Estimated by a model fitted to DFT

According to ML-HSE06, the P_{Hf}-Ti_{Hf} associate in hafnium oxide [Pca21] has a binding energy (positive if they attract) (between neutral defects) of 1.18 eV.